* amorphous Sb21Si10Te69: ML-r2SCAN+D3 (remark: a learned potential made the glass) ΔE_f 0.0 eV/atom